Output of a DFT surrogate for materials that may not exist.

cubic MgZn₇Te₈ (F4̄3m, cubic); ML-r2SCAN+rVV10; hole mass: 0.6 m_e
KCuFe(AsO4)2 (P21/c); ML-r2SCAN+U; hole mass: 14 m_e
MnVAgPbO7 (Cmc21); ML-r²SCAN; hole mass: 6 m_e
C10H16N4S2 (P-1); ML-r2SCAN+rVV10; hole mass: 6 m_e
rhombohedral NaRbCa₂Cl₆ (R3̄c, rhombohedral); ML-r²SCAN; hole mass: 6 m_e
triclinic C₈H₇EuO₉S (P1̄, triclinic); ML-r2SCAN+rVV10; hole mass: 9 m_e
triclinic Ge₁₈H₁₄O₂ (P1̄, triclinic); ML-r2SCAN+rVV10; hole mass: 0.8 m_e
YAlSe3 (C2/m); ML-r2SCAN+rVV10; hole mass: 0.9 m_e
monoclinic GaC₄P₂H₄Cl₃ (C2/c, monoclinic); ML-r2SCAN+rVV10; hole mass: 4 m_e
tetragonal Rb₄V₂O₇ (I4̄2d, tetragonal); ML-r²SCAN; hole mass: 14 m_e
triclinic KBiTe (P1, triclinic); ML-HSE06 + spin-orbit coupling; hole mass: 0.6 m_e
cubic Rb₂CdGeCl₆ (Fm3̄m, cubic); ML-r2SCAN+rVV10; hole mass: 0.6 m_e
LiBa2GaO4 (P21/m); ML-r2SCAN+rVV10; hole mass: 2.9 m_e
cubic Ge₂SO₆ (P4̄3m, cubic); ML-r²SCAN; hole mass: 4 m_e
monoclinic CsB₄C₂N₃ (C2/c, monoclinic); ML-r²SCAN; hole mass: 0.9 m_e
tetragonal hafnium titanate (I4̄m2, tetragonal); ML-r²SCAN; hole mass: 2.6 m_e
trigonal SrCd₂Cl₆ (P3̄1m, trigonal); ML-r2SCAN+rVV10; hole mass: 4 m_e
monoclinic KNaV₄O₉·2H₂O (C2/c, monoclinic); ML-r2SCAN+U+rVV10; hole mass: 16 m_e
tetragonal CuGaAl₂As₂S₂ (P4̄m2, tetragonal); ML-r2SCAN, averaged at 300 K, over all directions; mean hole mass: 0.8 mₑ
rhombohedral Cr₂SnO₄ (R3̄m, rhombohedral); ML-r2SCAN+U; hole mass: 2.4 m_e
monoclinic RbAgTe₂ (C2/m, monoclinic); ML-r2SCAN+rVV10; hole mass: 0.5 m_e
triclinic HfNiW₂O₈ (P1̄, triclinic); ML-r2SCAN+U; hole mass: 6 m_e
orthorhombic MgTiN₂ (Pna2₁, orthorhombic); ML-r²SCAN; hole mass: 1.6 m_e
tetragonal Mg₃CoV₁₆O₃₆ (I4, tetragonal); ML-r2SCAN+U; hole mass: 17 m_e
monoclinic Ba₂NbClF₈ (P2₁/m, monoclinic); ML-r²SCAN; hole mass: 7 m_e
RbNaAl2I8 (R-3); ML-r2SCAN+rVV10; hole mass: 4 m_e
monoclinic C₆H₈N₂S₄ (P2₁/c, monoclinic); ML-r2SCAN+rVV10; hole mass: 5 m_e
monoclinic In₄SnS₇ (Pc, monoclinic); ML-r²SCAN; hole mass: 2.7 m_e
AgHg4F10 (C2/m); ML-r²SCAN; hole mass: 6 m_e
trigonal SrMgMo₂O₈ (P3̄m1, trigonal); ML-r²SCAN; hole mass: 2.9 m_e
triclinic C₁₁H₁₆ClNO₃ (P1̄, triclinic); ML-r2SCAN+rVV10; hole mass: 11 m_e
tetragonal NaBiSiS₄ (I4̄, tetragonal); ML-r2SCAN+rVV10; hole mass: 2.1 m_e